# A fitted model's guesses

ML-HSE06 on a learned potential's paths gives O migration by the vacancy mechanism in Sr3Sm2Zn3Sn2O13 (Fd-3m) (charge: 3, path: the easiest) a migration energy of 0.76 eV.
an ML model of the study of adsorption in HSE06 (starting from r2SCAN's structures) predicts that the (0001) surface of trigonal chromium lead oxide (Cr6Pb2O) (P-3m1, #164) has a HSE06-calculated sulfur adsorption energy ΔE_S of -2.14 eV.
ML-r2SCAN gives monoclinic radium lanthanum fluoride (RaLaF5) (C2/c, #15) an effective hole mass of 6.2 m_0.
ML-r2SCAN predicts that the (112) surface of tetragonal zinc aluminum sulfide (ZnAlS2) (P-4m2, #115) (from the bulk band edges) has a VBM depth below vacuum of 5.54 eV.
ML-r2SCAN gives the (101) surface of orthorhombic ordered Cd0.2Zn0.8S (Imm2, #44) (from the bulk band edges) a VBM depth below vacuum of 6.27 eV.
ML-PBEsol gives tetragonal ordered Ba1.5Ca0.5Cu2Pd (P42/nnm, #134) an intrinsic resistivity at 300 K of 26.8 μΩ cm.
ML-r2SCAN+U gives NH4CuF3 (Fdd2) a shear modulus G of 22.9 GPa.
ML-r2SCAN+rVV10 predicts that amorphous GaAsSe (atomic ratio Ga:As:Se = 38:25:37) (remark: a learned potential made the glass) has a formation energy per atom of -0.40 eV per atom.
ML-r2SCAN gives monoclinic Hg2Ge2S6 (P21/c, #14) (remark: without LO-TO splitting) a top zone-centre optical mode of 432 cm⁻¹.
ML-r2SCAN gives orthorhombic sodium lead fluoride (Na2PbF4) (Cmmm, #65) a r2SCAN high-frequency relative permittivity of 2.35.
ML-r2SCAN+rVV10 predicts that the (0001) surface of rhombohedral LuSiAs3 (R-3, #148) has a VBM depth below vacuum of 5.55 eV.
ML-HSE06 gives rhombohedral BaTa2O3(PO4)2 (R-3m, #166) an electronic part of the relative permittivity (εel) of 3.30.